Properties predicted by machine learning for possibly hypothetical materials:

[ML-r2SCAN+U] SrCoNbO₅(110) (C2/c), from the bulk band edges: E_vac − E_VBM = 6.18 eV